Machine-learning estimates for possibly hypothetical materials.

When CoAl(110) on CoSi(110) (FeSi structure) is calculated with ML-r2SCAN+rVV10 (remark: this method failed a lab check), the reversible work per unit area to separate the interface into two free surfaces is 3.47 J/m². When Rh (111)/HfSi₂ (111) (C49 structure) is calculated with ML-r2SCAN+rVV10 (remark: this method failed a lab check), the reversible work per unit area to separate the interface into two free surfaces is 4.62 J/m². When Nb (110)/Y₂Si₂O₇ (110) (thortveitite structure) is calculated with ML-r2SCAN+rVV10 (remark: this method failed a lab check), the reversible work per unit area to separate the interface into two free surfaces is 1.40 J/m². When Ag(001) on Nb2C(01−11) (anti-CdI2 structure) is calculated with ML-r2SCAN+rVV10 (remark: this method failed a lab check), the reversible work per unit area to separate the interface into two free surfaces is 2.45 J/m².